Machine-learning estimates, not calculations

We ran ML-estimated HSE06 on In on P's site next to Sr on In's site in zinc-blende InP (F-43m) and found that its binding energy (attraction positive) for In_P(0) + Sr_In(-1) → In_P–Sr_In(-1) is 0.26 eV.
When Ga on Al's site next to La on Al's site in α-Al2O3 is calculated with ML-estimated HSE06 (remark: shallow levels aren't counted), the thermodynamic +1/0 level above the valence band is 0.87 eV.
We ran ML-predicted HSE06 on a complex of Cu on the Hf site and Li substituting for Zr in Hf0.5Zr0.5O2 in hafnia's polar orthorhombic form, with Hf and Zr in alternate (001) planes and found that its binding energy for all-neutral constituents is 1.37 eV.
We ran surrogate HSE06 on substitutional Ga on the Mg site with a single Te atom replacing O as its nearest neighbour in rock-salt MgO and found that its association energy for Ga_Mg(+1) + Te_O(+1) → Ga_Mg–Te_O(+2) is 0.02 eV.
When Mn in place of one Ti atom next to a H interstitial in anatase TiO2 (I41/amd) is calculated with surrogate HSE06 (remark: shallow levels aren't counted), the E(+2/+1) − E_VBM is 1.22 eV.
When a single Ni interstitial adjacent to the Cu interstitial in monoclinic HfO2 (P21/c) is calculated with ML-HSE06, the binding energy, neutral complex from neutral partners is 0.56 eV.
When one Ge atom in place of a host Ga atom and the As_Ga substitutional defect on neighbouring sites in zinc-blende GaAs (F-43m) is calculated with ML-predicted HSE06, the binding energy of the complex formed via As_Ga(0) + Ge_Ga(+1) → As_Ga–Ge_Ga(+1) is 0.08 eV.
We ran surrogate HSE on the complex formed by titanium substituting for silicon and a vanadium interstitial in 4H-SiC and found that its association energy for Ti(Si)^{0} + vanadium(i)^{+1} ⇌ (Ti(Si)–vanadium(i))^{+1} (positive means attraction) is 0.84 eV.
When substitutional copper on the zinc sublattice paired with substitutional phosphorus on the oxygen sublattice in wurtzite ZnO is calculated with ML-predicted HSE06 (remark: shallow levels aren't counted), the +3/+2 ionization level above the VBM is 0.48 eV.
We ran surrogate HSE06 on one Ag atom in place of a host Si atom next to one Pt atom in place of a host Si atom in silicon (remark: shallow levels aren't counted) and found that its transition level for 0/-1 relative to the VBM is 0.62 eV.
When the La-on-Cu substitution paired with one Al atom in place of a host Cu atom at nearest-neighbour distance in cuprite Cu2O is calculated with estimated HSE06, the binding energy associated with Al_Cu(+1) + La_Cu(+1) → Al_Cu–La_Cu(+2) is 0.17 eV.
We ran surrogate HSE06 on Ru on interstitial sites in charge state 0 in HfSiO4 (zircon-type) and found that its energy barrier for diffusion (excluding formation) is 1.11 eV.
We ran estimated HSE06 on Br_O bound to a nearest-neighbour O vacancy carrying total charge -1 in SiO2 (α-quartz) and found that its migration barrier is 5.1 eV.
When a complex of carbon in place of one oxygen atom and an O_i interstitial in β-Ga2O3 (C2/m) is calculated with estimated HSE06 (remark: shallow levels aren't counted), the +4/+2 thermodynamic level (from VBM) is 1.8 eV.
When substitutional N on the O site and one W atom in place of a host Zr atom on neighbouring sites in monoclinic ZrO2 (P21/c) is calculated with surrogate HSE06, the charge-conserving binding energy for N_O(-1) + W_Zr(0) → N_O–W_Zr(-1) is 0.2 eV.
When a single Cr interstitial directly beside one Ni atom in an interstitial position in diamond-cubic Ge (Fd-3m) is calculated with estimated HSE06, the charge-neutral pair binding energy is 0.36 eV.
When the Be_N-V_N pair in ZrN (Fm-3m) (rock-salt) is calculated with ML-predicted r2SCAN, the migration energy is 4.1 eV.
When beryllium at an interstitial site next to vanadium at an interstitial site in cubic boron arsenide is calculated with ML-estimated HSE06, the pair binding energy for neutral pair from neutral constituents (positive means attraction) is 0.71 eV.
When substitutional F on the O site in the first coordination shell of C at an interstitial site in A-La2O3 is calculated with surrogate HSE06, the energy released by the reaction F_O(+1) + C_i(0) → F_O–C_i(+1) is 0.16 eV.
We ran ML-HSE06 on the Co_i defect paired with substitutional C on the Ge site at nearest-neighbour distance in quartz-type GeO2 and found that its defect-pair binding energy for C_Ge(0) + Co_i(-1) → C_Ge–Co_i(-1) is 1.26 eV.
When a complex of Re substituting for Ga and a Li_i interstitial in wurtzite GaN (P63mc) is calculated with estimated HSE06 (remark: shallow levels aren't counted), the transition level above valence band (+3/+2) is 1.09 eV.
When the K interstitial next to Hf occupying one Si site in β-Si3N4 is calculated with ML-estimated HSE06 (remark: shallow levels aren't counted), the ε(+1/0) − E_V is 4.01 eV.
When Ga on the W sublattice in the first coordination shell of an interstitial Fe atom in 2H-WSe2 (P63/mmc) is calculated with ML-HSE06, the binding energy for all-neutral constituents is 2.75 eV.
When La on Cd's site next to interstitial C in zinc-blende CdTe is calculated with ML-HSE06 (remark: shallow levels aren't counted), the ε(+3/+1) − E_V is 0.13 eV.